Compound	Symmetry	System	Method	Remark	Result
Cu2InFeSe4	I-4	at 300 K	ML-r2SCAN	-	phonon thermal conductivity 6 W/(m·K)
Sr2GaSbTe5	#36	-	ML-r2SCAN+rVV10	-	predicted Eg^SOC 0.5 eV
Co3Zn2Si	#164	-	ML-r2SCAN	-	C12 127 GPa
Li8Mg2CuTeAs4	#148	for T = 300 K	ML-r2SCAN	-	phonon thermal conductivity 1.8 W/(m·K)
ScMnO2(SO3)2	P21/c	interstitial Mn, in the growth that favours it most	ML-r2SCAN with HSE06 band edges	further charges may be stable	defect formation energy of the 0 charge state for EF at the valence band edge 2.8 eV
KCaPO4	#4	-	ML-r2SCAN	-	vt 3.1 km/s
Sc3SBr7	#156	-	ML-r2SCAN+U+rVV10	-	DOS effective mass m*_DOS (holes) 4 m0
Ni7H8N2OSe2	#2	-	ML-r2SCAN+rVV10 shifted to the HSE06 gap	-	ideal solar cell efficiency for a 0.5 μm thick absorber with direct absorption only 19 %
C11H9BrN4S	#7	-	ML-r2SCAN+rVV10 shifted to the HSE06 gap	-	589 nm absorption coefficient due to k-conserving transitions 0 per μm
Ba2Cu2Cd2O5	#12	-	ML-r2SCAN	-	Poisson ratio (ν) 0.35
Ti2MnS2	#127	-	ML-r2SCAN	-	unscreened free-electron (Drude) plasma energy 3.2 eV
SeS7Cl2	#62	-	ML-r2SCAN	-	r²SCAN energy gap without spin-orbit interaction 2.4 eV